a-Si0.59Ti0.25Al0.16O1.92 by ML-HSE06 (remark: a learned potential made the glass) → estimated energy gap including band tails 4.53 eV
a-Se0.53Si0.34As0.13 by ML-r2SCAN+D3 (remark: a learned potential made the glass) → estimated gap without tail states 2.12 eV
amorphous Si26Sb27S47 by ML-r2SCAN+D3 (remark: a learned potential made the glass) → estimated gap without tail states 1.82 eV
a-S0.57Sb0.29Ge0.09Si0.05 by ML-r2SCAN+D3 (remark: a learned potential made the glass) → estimated gap without tail states 1.91 eV
amorphous yttrium aluminum oxynitride (Al/(Y+Al) = 0.49, N/(N+O) = 0.05) by ML-r2SCAN (remark: a learned potential made the glass) → estimated energy gap including band tails 3.69 eV
a-Te0.65Ge0.32S0.03 by ML-HSE06 (remark: a learned potential made the glass) → estimated gap without tail states 1.26 eV
amorphous As19Ge26Ga9Te38O8 by ML-HSE06 (remark: a learned potential made the glass) → estimated gap without tail states 1.50 eV
a-Mg0.51Si0.38Ti0.11O1.49 by ML-r2SCAN (remark: a learned potential made the glass) → estimated energy gap including band tails 3.34 eV